Output of a DFT surrogate for materials that may not exist (not first-principles results):

Compound & Space group & System & Theory & Result \\
\hline
GaAl7 & Fm-3m & - & ML-r²SCAN & permittivity at 633 nm (ε2) 33.8 \\
Rb4USn3GeO13 & Pbcn & - & ML-r²SCAN with spin–orbit coupling & valence spin splitting 0.00 meV \\
Y5C3N & P63mc & at 300 K & ML-r²SCAN & tunnelling percent of conductivity 12.4 \\
WRh8PtSn6Ag8 & P63/mmc & - & ML-r²SCAN & net magnetic moment 0.000 μB/atom \\